Formula, Space group, Theory, γ_surf [J/m²]
tetragonal V₂Rh₂Au(3 0 1), P4/mbm, ML-DFT-r2SCAN, 2.05